Estimated by a model fitted to DFT

Formula  Case  Functional  Remark  Result
cubic diamond (carbon)  oxygen at a substitutional site neighboring bromine at a substitutional site (O_C–Br_C)  ML-estimated hybrid DFT (HSE06)  -  association energy for Br_C[0] + O_C[0] -> (Br_C-O_C)[0] (isolated defects minus complex) 5.53 eV
tetragonal SrTiO3  K on Ti's site next to interstitial H  ML-predicted hybrid DFT (HSE06)  shallow levels aren't counted  transition level (0/2+) below Ec 2.56 eV